{"formula": "As2BeRb2S", "sg": "Pmmm", "xc": "ML-r2SCAN+rVV10 shifted to the HSE06 gap", "zero-frequency electronic birefringence Δn(0)": 0.5}